Machine-learning estimates, not calculations

- zinc-blende SiGe, ruthenium atom occupying a silicon site next to a carbon atom at an interstitial site, an ordered alloy: ML-predicted HSE06 neutral binding energy 1.4 eV
- β-Ga2O3, nearest-neighbor pair of a lithium atom at an interstitial site and an extra, interstitial copper atom: surrogate HSE06 E_B (neutral) 0.93 eV
- diamond, nearest-neighbor pair of interstitial hydrogen and hafnium replacing a carbon atom: surrogate HSE06 binding energy for Hf_C(0) + H_i(-1) → Hf_C–H_i(-1) 0.46 eV
- Hf0.5Zr0.5O2 in hafnia's polar orthorhombic form, with Hf and Zr in alternate (001) planes, Ag on Zr's site next to interstitial Co: ML-estimated HSE06 binding energy (positive if they attract) (Ag_Zr(-3) + Co_i(+2) → Ag_Zr–Co_i(-1)) 1.77 eV
- rutile (TiO2), first-neighbour pair formed by an interstitial F atom and one Hf atom in place of a host Ti atom: estimated HSE06 binding energy (positive if they attract) (between neutral defects) 0.03 eV
- hexagonal GaN, Cl_i defect immediately neighbouring Sr on the Ga sublattice: ML-predicted HSE06 energy lowering upon pairing, Sr_Ga(0) + Cl_i(+1) → Sr_Ga–Cl_i(+1) 0.74 eV
- zinc-blende GaAs (space group F-43m), As monovacancy immediately neighbouring one Cr atom in an interstitial position: ML-estimated HSE06 neutral complex dissociation energy 2.1 eV
- monoclinic ZrO2, B on Zr's site next to interstitial Li: ML-HSE06 binding energy for all-neutral constituents 5.4 eV
- wurtzite BeO, extra H atom between lattice sites with one Sr atom in place of a host Be atom as its nearest neighbour: ML-estimated HSE06 binding energy (positive if they attract) (Sr_Be(-2) + H_i(-1) → Sr_Be–H_i(-3)) -0.08 eV
- wurtzite ZnO, Y occupying one Zn site as a nearest neighbour of Be at an interstitial site: ML-predicted HSE06 neutral binding energy -0.42 eV
- α-Al2O3, 1NN complex of Mg at a site normally held by Al with the Sn_Al substitutional defect: ML-HSE06 binding energy of the pair in charge state +1 0.15 eV
- diamond cubic Si (space group Fd-3m), one Ni atom in an interstitial position adjacent to the Si monovacancy: estimated HSE06 binding energy (positive if they attract) (Fermi level at the conduction band's bottom) 1.5 eV
- rutile SnO2, substitutional Nb on the Sn sublattice next to a N_i interstitial: ML-estimated HSE06 energy lowering upon pairing, Nb_Sn(+1) + N_i(+3) → Nb_Sn–N_i(+4) -0.44 eV
- monoclinic HfO2, P_Hf substitution paired with a Na_i interstitial: ML-predicted HSE06 Fermi-level-dependent binding energy at mid-gap 0.49 eV
- low quartz (SiO2), interstitial C next to interstitial K: ML-predicted HSE06 energy lowering upon pairing, C_i(-2) + K_i(+1) → C_i–K_i(-1) 3.6 eV
- Cu2O (space group Pn-3m), nearest-neighbour pair of K at an interstitial site and the B-on-Cu substitution: ML-estimated HSE06 neutral binding energy 0.34 eV